Estimates, from a fitted model

# ML-estimated characteristic Debye temperature [K]; ML-estimated atomic volume [Å³ per atom]; ML-estimated highest phonon frequency [cm-1]
TaCoCe is 195 19.14 262
Y-Fe-Pb compound Y2FePb is 215 24.1 193
nickel calcium tin fluoride (Ni0.3Ca0.7SnF6) is 325 14.77 656
BaInGaTeSe3 (P1) is 183 31.2 271
V1.4Na0.6 is 312 18.52 342
zinc nitride (ZnN6) is 256 14.42 2222
Lu-V-Ni compound Lu4VNi5 is 246 17.00 273
cesium iron phosphide (CsFe2P2) is 325 21.1 415